Surrogate-model predictions for materials that may not exist (not first-principles results):

| crystal | space group | case | theory | result |
|---|---|---|---|---|
| BaMoO4 | Cmce, #64 | - | ML-r2SCAN | hole eff. mass 4.3 m_e |
| MgBe2MoN4 | Pmn21, #31 | - | ML-r2SCAN | hole eff. mass 1.35 m_e |
| Na3NO3Cr | R3c | - | ML-r2SCAN | hole eff. mass 16.7 m_e |
| Rb2ZnSiTe4 | I-42m, #121 | - | ML-r2SCAN+rVV10 | hole eff. mass 0.84 m_e |
| C8H10N2O4 | P-1, #2 | - | ML-r2SCAN+rVV10 | hole eff. mass 6.2 m_e |
| C6H6FCdNO3 | P-1, #2 | - | ML-r2SCAN+rVV10 | hole eff. mass 8.6 m_e |
| Ho2Sn2O7 | Fd-3m | - | ML-r2SCAN, averaged at 300 K, over all directions | average effective mass of holes 1.72 m_e |
| SrCu(CO3)F2 | P63/m, #176 | - | ML-r2SCAN | hole eff. mass 6.4 m_e |
| Ge3As6C2O25 | R-3c, #167 | - | ML-r2SCAN+rVV10 | hole eff. mass 10.1 m_e |
| KInCl2F2 | P4/mmm, #123 | - | ML-r2SCAN+rVV10 | hole eff. mass 1.97 m_e |
| RbNaPdF6 | P312 | - | ML-r2SCAN | hole eff. mass 22.7 m_e |
| Nd2Y4MoW2O18 | P-1, #2 | - | ML-r2SCAN | hole eff. mass 5.7 m_e |
| LiGdTe2 | R-3m, #166 | - | ML-r2SCAN+rVV10 | hole eff. mass 0.60 m_e |
| Sr6ScAl(BO3)6 | R-3, #148 | - | ML-r2SCAN | hole eff. mass 14.7 m_e |
| C13H16ClBOS | P-1, #2 | - | ML-r2SCAN+rVV10 | hole eff. mass 9.0 m_e |
| Ac8AsS6Br3NCl3 | Pc | - | ML-r2SCAN | hole eff. mass 2.31 m_e |
| K3TiOF5 | P1, #1 | - | ML-r2SCAN | hole eff. mass 30.3 m_e |
| Sr3Al3Ge2AsO14 | P321, #150 | - | ML-r2SCAN | hole eff. mass 5.6 m_e |
| C16H11F3Mn2O3 | P-1, #2 | - | ML-r2SCAN+rVV10 | hole eff. mass 37 m_e |
| AgAl2AsSe2 | Cc, #9 | carriers: holes | ML-HSE06 with spin-orbit coupling where it matters, averaged at 300 K, over all directions | HSE06 mean hole effective mass m_h* 0.89 m_e |
| Ba4Gd3YMn4S16 | P-1, #2 | - | ML-r2SCAN | hole eff. mass 4.7 m_e |
| AgZnScF6 | P-31c, #163 | - | ML-r2SCAN | hole eff. mass 7.2 m_e |
| La2(OH)2AtBr | R-3m | - | ML-r2SCAN | hole eff. mass 1.36 m_e |
| C4H7BrINS2 | Cc, #9 | - | ML-r2SCAN+rVV10 | hole eff. mass 6.3 m_e |
| RaVSi2O7 | I4/mmm, #139 | - | ML-r2SCAN+U+rVV10 | hole eff. mass 14.9 m_e |
| Ca3Ti2SnN6 | C2/m, #12 | - | ML-r2SCAN | hole eff. mass 0.61 m_e |
| AgPt2S4 | P2/m | - | ML-r2SCAN | hole eff. mass 0.81 m_e |
| Rb3Na3Li6Sn5O16 | Pc, #7 | - | ML-r2SCAN | hole eff. mass 7.8 m_e |
| Ba2PN3 | Cmce, #64 | - | ML-r2SCAN+rVV10 | hole eff. mass 1.23 m_e |
| LiInS2 | R-3m, #166 | - | ML-r2SCAN+rVV10, without spin-orbit coupling, averaged at 300 K, over all directions | average effective mass of holes 0.95 m_e |
| CsPSe2 | Cc, #9 | - | ML-r2SCAN+rVV10 | hole eff. mass 4.0 m_e |
| Ba3HgNb2O9 | P63/m, #176 | - | ML-r2SCAN | hole eff. mass 1.86 m_e |